Estimates from a network trained on simulations (not first-principles results)

Formula  Method  Remark  CBO (second layer − the first layer) [eV]
β-Al0.25Ga1.75O3/β-Al1.25In0.25Ga0.5O3 on β-Al0.5In0.25Ga1.25O3(010)  an ML model of a dielectric-dependent hybrid + SOC  this method failed a lab check  0.50
SrZrxSn1−xO3 (x = 0.5)/KNbO3 grown on BiAl0.75Lu0.25O3(001)  an ML model of a dielectric-dependent hybrid + SOC  this method failed a lab check  -3.44
SrGeO3/CaHfO3 grown on LaScO3(001)  an ML model of a dielectric-dependent hybrid + SOC  this method failed a lab check  3.95
β-Bi0.25In0.5Ga1.25O3/β-(AlxGa1−x)2O3 (x = 0.375) grown on β-AlGaO3(001)  an ML model of a dielectric-dependent hybrid + SOC  this method failed a lab check  1.21
BaxSr1−xZrO3 (x = 0.5)/BaxCa1−xHfO3 (x = 0.5) grown on BiAl0.75Lu0.25O3(001)  an ML model of a dielectric-dependent hybrid + SOC  this method failed a lab check  0.45
β-Al0.5In0.25Ga1.25O3/β-Al0.5Ga1.5O3 on β-Al0.5In0.5GaO3(−201)  an ML model of a dielectric-dependent hybrid + SOC  this method failed a lab check  0.00
LaAl0.25Ga0.75O3/BiAlO3 on LSAT(001)  an ML model of a dielectric-dependent hybrid + SOC  this method failed a lab check  -2.17
LaxY1−xScO3 (x = 0.5)/LaScO3 grown on PbHfO3(001)  an ML model of a dielectric-dependent hybrid + SOC  this method failed a lab check  -0.01